Surrogate-model predictions

{"formula": "film of lanthanum(111) on barium sulfate (100) (baryte structure)", "xc": "ML-predicted r2SCAN+rVV10", "remark": "this method failed a lab check: a work of adhesion's change between two substrates", "work of interfacial separation per unit area [J/m²]": 0.99}
{"formula": "I4/m Ti4O5(101) on Pnma SrY2O4(100)", "xc": "ML-predicted r2SCAN+rVV10", "remark": "this method failed a lab check: work of separation", "interface separation energy [J/m²]": 1.74}
{"formula": "half-Heusler niobium iron antimonide (110)/orthorhombic barium indate (100)", "xc": "ML-predicted r2SCAN+rVV10", "interface separation energy [J/m²]": 2.76}
{"formula": "face-centered cubic rhodium(111)/rhombohedral indium monoselenide (0001)", "xc": "ML-predicted r2SCAN+rVV10", "remark": "this method failed a lab check: work of separation", "interface separation energy [J/m²]": 1.19}
{"formula": "rhombohedral KErTe2(10-14)/monoclinic CaGa4O7(100)", "xc": "ML-predicted r2SCAN+rVV10", "interface separation energy [J/m²]": 1.18}
{"formula": "P63/mmc Ta2GaC(0001) on R-3m Sb2Te3(0001)", "xc": "ML-predicted r2SCAN+rVV10", "remark": "this method failed a lab check: work of separation", "interface separation energy [J/m²]": 2.26}
{"formula": "C2/m CuAl(11-2) on F-43m InAs(110)", "xc": "ML-predicted r2SCAN+rVV10", "remark": "this method failed a lab check: work of separation", "interface separation energy [J/m²]": 1.43}
{"formula": "Im-3m Ta(110) on Pnma CaTiO3(001)", "xc": "ML-predicted r2SCAN+rVV10", "remark": "this method failed a lab check: work of separation", "interface separation energy [J/m²]": 2.42}
{"formula": "NaCl-type neodymium antimonide (100)/monoclinic zinc metavanadate (001)", "xc": "ML-predicted r2SCAN+rVV10", "remark": "this method failed a lab check: work of separation", "interface separation energy [J/m²]": 1.15}
{"formula": "trigonal MgBe2N2(0001)/hexagonal magnesium telluride (10-10)", "xc": "ML-predicted r2SCAN+rVV10", "interface separation energy [J/m²]": 0.38}
{"formula": "P63mc InN(0001)B on P-3m1 ZrS2(0001)", "xc": "ML-predicted r2SCAN+rVV10", "interface separation energy [J/m²]": 0.41}
{"formula": "P4/mmm MnGa(001) on F-43m ScNiSb(100)", "xc": "ML-predicted r2SCAN+rVV10", "remark": "this method failed a lab check: work of separation", "interface separation energy [J/m²]": 2.66}